Approximate values from a learned model for materials that may not exist (not first-principles results)

Calculations on the Ga0.4375In0.5625As/In0.25Ga0.75As0.25Sb0.75 heterojunction, (001) orientation, at the in-plane lattice constant of In0.75Al0.25As with ML-HSE06 + spin-orbit coupling (remark: this method failed a lab check) yield a VBO (In0.5625Ga0.4375As − In0.25Ga0.75As0.25Sb0.75) of -0.56 eV.
With an ML model of the study of adsorption in HSE06 (starting from r2SCAN's structures), we obtain for the (10-11) surface of Zr5CSn3 [P63/mcm] a nitrogen adsorption energy calculated with the HSE06 hybrid functional of -2.24 eV.
Calculations on FeRe3O12 [P6_3/m] with ML-r2SCAN+U and HSE06 yield a static dielectric constant ε_0 of 6.43.
With ML-r2SCAN+rVV10, we obtain for C16H17FN2O4 [P-1] a predicted VBM–CBM gap of 2.88 eV.
With ML-HSE06 + spin-orbit coupling, we obtain for Al0.625Ga0.375N/In0.0625Ga0.9375N on AlN(0001) (remark: this method failed a lab check) a CBO (In0.0625Ga0.9375N − Al0.625Ga0.375N) of -0.99 eV.
Calculations on the (01-12) surface plane of Sb4O9 [R-3c] with ML-r2SCAN+rVV10 yield an ionization potential (IP) of 6.94 eV.
With ML-r2SCAN meta-GGA, we obtain for a single vanadium impurity atom in iridium (Ir) [Fd-3m] a solution energy referenced to the solute's elemental chemical potential of -2.01 eV.
Calculations on S on N's site in BaSi7N10 [Pc] with ML-r2SCAN with HSE06 band edges (remark: further charges may be stable) yield a trap level E_t − E_v (0/−) of 4.26 eV.
Calculations on CaMgGe2N4 [I-4] (calculated at 300 K) with ML-r2SCAN meta-GGA yield a phonon thermal conductivity of the isotopically pure crystal of 15.1 W m⁻¹ K⁻¹.
Calculations on silver(111) bonded to paratellurite-structured tellurium dioxide (101) with ML-r2SCAN+rVV10 with HSE06 band edges yield a φ_Bn of 1.37 eV.
Calculations on the (110) surface plane of AuBi [Pm-3m] with ML-DFT-LDA yield a WF of 4.57 eV.
Calculations on the LaGa0.75Al0.25O3/lead zirconate heterojunction, (001) orientation, at the in-plane lattice constant of PbZrO3 with an ML model of a dielectric-dependent hybrid + spin-orbit coupling (remark: this method failed a lab check) yield a CBO (PbZrO3 − LaAl0.25Ga0.75O3) of -0.88 eV.